Estimated by a model fitted to DFT

1. α-quartz SiO2, As in place of one Si atom paired with Sc in place of one Si atom: surrogate HSE06 Fermi-level-dependent binding energy at the valence band's top 0.28 eV
2. Ga2O3 [C2/m], migration of interstitial H, β-phase, charge -1: ML-predicted HSE06 long-range migration barrier 0.96 eV